Properties predicted by machine learning for real and hypothetical materials (not first-principles results)

Calculations on Na (110) on a MgF$_2$ (110) (rutile structure) substrate with ML-r²SCAN+rVV10 (remark: this method failed a lab check) yield a work of separation of 0.48 J/m². With ML-r²SCAN+rVV10, we obtain for Ni (111) on a Nb$_2$C (01−11) (anti-CdI2 structure) substrate (remark: this method failed a lab check) a work of separation of 4.18 J/m².